Machine-learning estimates, not calculations

Crystal; Symmetry; Case; Functional; Remark; Result
4H-SiC; P63mc; Mg on Si's site next to Te on C's site; ML-estimated HSE06 hybrid DFT; -; binding energy of the complex (neutral pair from neutral constituents, isolated defects minus complex) 5.59 eV
h-BN; P63/mmc; In on B's site next to Li on B's site; ML-estimated HSE06 hybrid DFT; shallow levels aren't counted; (+/2+) CTL above the VBM 0.19 eV
CuAu-type GaInAs2; -; Ag-Ca pair (Ag_Ga–Ca_In), atomically ordered alloy; ML-HSE06 hybrid DFT; shallow levels aren't counted; (2−/−) CTL above the VBM 0.39 eV
GaN; -; Si-C pair (Si_Ga–C_i); ML-estimated HSE06 hybrid DFT; -; binding energy of the complex (Fermi level at the conduction band minimum, isolated defects minus complex) 1.05 eV
tetragonal SnO; -; Co_i diffusion, q=+2; ML-r2SCAN meta-GGA; -; migration barrier 0.62 eV
Si; -; Te-Cu pair (Te_Si–Cu_i); ML-HSE06 hybrid DFT; -; binding energy of the complex (Fermi level in the middle of the gap, isolated defects minus complex) -0.02 eV
beta-Ga2O3; C2/m; Mo-Sn pair (Mo_Ga–Sn_Ga); ML-predicted HSE06 hybrid DFT; -; binding energy of the complex (Fermi level at the host's own trapped hole's level, isolated defects minus complex) -1.07 eV
HfO2; Pca21; Se on O's site next to Zr on Hf's site; ML-estimated HSE06 hybrid DFT; -; binding energy of the complex (Fermi level in the middle of the gap, isolated defects minus complex) 0.04 eV